These notes report only estimates from a machine-learned model of what the named methods would give, not calculations or measurements. Some random noise has been added.

[ML-predicted HSE06] The binding energy (separated minus paired, all defects neutral) for an extra Na atom between lattice sites as a nearest neighbour of the Zn_Ge substitutional defect in SiGe is about 1.6 eV.
The work of separation for Ni(111) deposited over S at an areal density of 9.0 nm^-2 on ZnTiO3(0001) (ilmenite structure) (remark: this method failed a lab check: a work of adhesion's change between two substrates), according to ML-predicted r2SCAN+rVV10, is 0.53 J/m².
Note that the ML-predicted r2SCAN best-site segregation energy (interface minus semiconductor interior) for an interface between amorphous HfTiO4 and Si(001) containing a single Cl interstitial (remark: an idealized interface; a learned potential made the glass) is about -2.3 eV.
Using ML-predicted HSE06, we find that the binding energy (energy released when two neutral defects form a neutral pair) for In on the Ge sublattice with vanadium at an interstitial site as its nearest neighbour in SiGe (F-43m) is 1.4 eV.
For an interstitial W atom at the interface that Ge(001) forms with YB2 (remark: an idealized interface), we find the ML-predicted r2SCAN segregation energy to be -2.98 eV.
The ML-predicted HSE06 value of the binding energy (separated minus paired, all defects neutral) for the Ta interstitial with an extra Ti atom between lattice sites as its nearest neighbour in bulk 2H-MoS2 is 1.20 eV.
Going by ML-predicted HSE06, the pair stabilization energy (energy saved by combining two neutral defects into a neutral complex) for the Zn interstitial in the first coordination shell of Pt substituting for Ga in GaSb should be 1.4 eV.
The value we adopt for the ML-predicted r2SCAN interface segregation energy of the N-on-Si substitution at the SiGe(110) face beneath a layer of HfN (rock salt) (remark: an idealized interface) is -2.0 eV.
Result for zinc-blende ZnTe with P substituting for Te sitting right next to one Ni atom in an interstitial position, ML-predicted HSE06 level, pair binding energy (energy of the isolated neutral defects minus that of the neutral pair): 2.06 eV.
Evaluating the relaxed interfacial work of separation for a layer of W(110) on a substrate of B-ended aluminium diboride-type HfB2(0001) with C at a dose of 1.4e15 cm^-2 sandwiched between them (remark: not checked against measurements) with ML-predicted r2SCAN gives 2.14 J/m2.
For the interface between Cu(111) and ZnTiO3(0001) (ilmenite structure) containing O at 1/2 monolayer coverage (remark: not checked against measurements), the relaxed separation work (lower of the values for leaving the impurity on the film or on the substrate) at the ML-predicted r2SCAN level of theory is 0.8 J/m2.
Estimated neutral binding energy (referenced to the two isolated neutral defects, positive if pairing is favoured) for the Cl_N substitutional defect and substitutional Ti on the B site side by side in BN (P63/mmc) (ML-predicted HSE06): about 4.34 eV.
At the ML-predicted HSE06 level, the binding energy (neutral pair relative to its separate neutral parts, positive if bound) for the nearest-neighbour pair of the S-on-C substitution and substitutional As in C (Fd-3m) is 0.3 eV.
Next is the AgMg(110)/GaN(10-10) (wurtzite structure) interface with 1.08 ML of S (remark: not checked against measurements), where ML-predicted r2SCAN puts the film-substrate work of separation (including relaxation, with the impurity remaining on the surface where it is more stable) at 0.22 J/m2.
